Machine-learning estimates for known or invented materials (not calculations)

Task: estimate the ML-r²SCAN result for aluminum dissolved at low concentration in Pt.
Answer: solution energy relative to the elemental solute -2.96 eV

Q: What does ML-r²SCAN give for InF3 (P6_322)?
A: The bulk modulus B is 50.5 GPa.